Calculated results with some random noise added

crystal & symmetry & system & method & result \\
\hline
theta-aluminium oxide & - & complex of Mg at the Al position and an O vacancy (Mg_Al–V_O) & approximate HSE & association energy (neutral defects, positive means attraction) 3.23 eV \\
β-gallia & #12 & complex of S at the O position and S at the O position (S_O–S_O) & approximate HSE & association energy (S_O⁰ + S_O⁰ → (S_O–S_O)⁰, positive means attraction) 0.26 eV \\